| Compound | Symmetry | Theory | Estimated band gap [eV] |
|---|---|---|---|
| BaV2O6 | P-1 | ML-GW (G0W0@r2SCAN) | 4.56 |
| CdBeSe2 | Pna2_1 | ML-HSE06 | 2.85 |
| AgAlSn2TeS5 | P2 | ML-HSE06 | 1.64 |
| Ta2FeCu2F18 | P-1 | ML-HSE06 | 2.06 |
| K5CoO2Se | P4/mmm | ML-HSE06 | 2.32 |
| Fe8SnSe18 | C2/c | ML-HSE06 | 0.05 |
| TaBiTe4 | P-6m2 | ML-HSE06 | 0.00 |
| TaVPb3O9 | P2_1/m | ML-HSE06 | 2.01 |
| SiBiSbO6 | P6_3/mmc | ML-DD-RSH-CAM with spin-orbit coupling | 4.67 |
| Sc35Bi3As2Se25 | I222 | ML-HSE06 | 0.00 |
| CsCuPaTe3 | Cmcm | ML-HSE06 | 1.90 |
| PbH4B5N2O8 | Pma2 | ML-HSE06 | 4.40 |
| Mg16InGa7P8N32 | Cm | ML-HSE06 | 3.85 |
| Na2Ag2ThTe4 | C2/m | ML-HSE06 | 1.28 |
| HfHP | Pnma | ML-HSE06 | 0.10 |
| CsKAgPO4 | Pnma | ML-HSE06 | 4.09 |
| Ca4LaScGa2O10 | P2/m | ML-evGW0 | 5.87 |
| ScSbO4 | I4_1/amd | ML-DD-RSH-CAM with spin-orbit coupling | 5.71 |
| RbNbTe2 | P6_3/mmc | ML-HSE06+D3 | 0.99 |
| CdHgTe2 | C2/c | ML-HSE06 | 1.38 |
| BaSrNiGa | R3m | ML-HSE06 | 0.00 |
| In2HfGeTe6 | P-62m | ML-HSE06 | 0.21 |
| YSbCl8 | P2_1/c | ML-HSE06 | 2.87 |
| NaCdOF | Pnma | ML-HSE06 | 2.26 |